Neural-network predictions for real and hypothetical materials (not calculations).

Within ML-DFT-r2SCAN, the lanthanum rhodium boride La$_7$Rh$_{20}$B$_{14}$ in Fmmm is found to have a stiffness matrix element C$_{12}$ of 120 GPa.
the strontium indium oxide SrInO$_4$ in P2$_1$/c was studied in ML-r²SCAN+U, where its stiffness matrix element C$_{12}$ equals 61 GPa.
the molybdenum platinum tungsten carbide Mo$_2$Pt$_6$W$_4$C in I4mm was studied in ML-DFT-r2SCAN, where its stiffness matrix element C$_{12}$ equals 184 GPa.
Within ML-DFT-r2SCAN, HgRuTeO6 in P42nm is found to have a stiffness matrix element C$_{12}$ of 170 GPa.
Within ML-DFT-r2SCAN, TbFe4C in P6/mmm is found to have a stiffness matrix element C$_{12}$ of 96 GPa.
PtSiSb$_2$ in Cmc2$_1$ was studied in ML-DFT-r2SCAN, where its stiffness matrix element C$_{12}$ equals 61 GPa.
the yttrium gallium selenide Y$_9$Ga$_6$Se$_7$ in R$\bar{3}$m was studied in ML-DFT-r2SCAN, where its stiffness matrix element C$_{12}$ equals 40 GPa.
Hf$_2$Zn$_4$Cu$_5$Au$_6$ intermetallic in C2/m was studied in ML-DFT-r2SCAN, where its stiffness matrix element C$_{12}$ equals 127 GPa.